Estimates for ideal, clean interfaces

* cubic ZrB12 (111) on top of rhombohedral Bi (0001): ML-r2SCAN+rVV10 work of separation per unit area 1.1 J m⁻²
* cubic GaAs (100) on top of cubic Cu3NbS4 (100): ML-r2SCAN+rVV10 work of separation per unit area 1.04 J m⁻²